Machine-learning estimates for possibly hypothetical materials (not calculations)

Ta6RhPd in Pm-3
functional: ML-r2SCAN
estimated band gap: 0.0 eV

ZrNi on amorphous ZrO2
functional: ML-r2SCAN
remark: a learned potential made the glass
unrelaxed work of separation: 3.7 J/m²